A fitted model's guesses for possibly hypothetical materials

1. KFeUSe3 (Cmcm), (130) surface: ML-r²SCAN+rVV10 surface energy 0.5 J/m²
2. Sr₂LaSnN (P4/mmm, no. 123), (0 0 1) surface: ML-DFT (r2SCAN) surface energy 0.8 J/m²